Formula & Symmetry & Theory & Elastic shear modulus [GPa] \\
\hline
CaLaCuSeS$_{2}$ & Cmcm & ML-r2SCAN+rVV10 & 22.0 \\
Ag$_{2}$SnI$_{4}$ & I4/mmm & ML-r2SCAN+rVV10 & 9.4 \\
Y$_{2}$Ag$_{2}$Te$_{2}$SeS & P$\bar{1}$ & ML-r2SCAN+rVV10 & 24.9 \\
Mo2Mn2Fe2Si5 & Ibam & ML-r2SCAN & 110 \\
RaSr$_{8}$P$_{2}$Pd$_{5}$O$_{23}$ & P6$_{3}$/m & ML-r2SCAN & 45.3 \\
AgIr$_{2}$Sb$_{2}$ & Immm & ML-r2SCAN & 48.0 \\
NbCo$_{4}$ReNi$_{3}$MoW & F$\bar{4}$3m & ML-r2SCAN & 108 \\
Al$_{2}$Sn$_{3}$TeO$_{11}$ & P2$_{1}$/c & ML-r2SCAN+rVV10 & 97 \\
Cs$_{2}$Na$_{2}$Lu$_{2}$HfCrO$_{10}$ & P$\bar{1}$ & ML-r2SCAN & 26.7 \\
Rb$_{2}$HgCr$_{2}$O$_{8}$·2H$_{2}$O & P$\bar{1}$ & ML-r2SCAN & 10.0 \\
BiSn4PTe4 & I4/m & ML-r2SCAN & 26.2 \\
Ba$_{3}$Sr$_{9}$Sb$_{16}$Pt$_{12}$Rh$_{4}$ & P6$_{3}$mc & ML-r2SCAN+rVV10 & 33.8 \\